# Neural-network predictions

[ML-r2SCAN] Sc3Pd(321) surface in Pm-3n: work function = 3.22 eV